Estimates, from a fitted model

Columns: ML-estimated bulk modulus B [GPa]; ML-estimated room-temperature thermal conductivity [W/(cm K)]
LuInPt2 intermetallic 140 0.278
Sr(InSi)2 55 0.0443
NaClF4 18 0.0108
Si2SnSe3S3 18 0.0192
Pt0.2Rh0.8 270 1.08
hafnium titanium nitride (Hf0.25Ti0.75N0.96) 290 0.449
Cr6V3Nb3Nd4O30 120 0.0226
cobalt lutetium oxide (Co2LuO4) 190 0.058
zirconium aluminum nitride (Zr0.75Al0.25N0.935) 230 0.335
Sr2BaCu2(InO4)2 120 0.0269
zinc antimonide (ZnSb2) 45 0.0401
SbCr0.8Mn0.2O3 90 0.0231
P2Te3 28 0.0165
AlCrCoNi intermetallic 180 0.101
zirconium cobalt tin germanide (Zr0.88Co6.32Sn0.2Ge0.6) 180 0.140
HS3 9 0.0222
copper molybdenum oxide (Cu2Mo3O) 250 0.114
LiMnH4C4I2 14 0.0180
trigonal iron niobium sulfide (Fe4Nb2S9) (P-3c1, trigonal) 59 0.0217
NaHf4Sb12 70 0.069
cobalt barium selenide (Co3Ba2Se2) 53 0.0134
SrH2SeO5 49 0.0140
iron selenide (FeSe3) 49 0.0256
gallium bismuth oxide (Ga3BiO6) 110 0.0299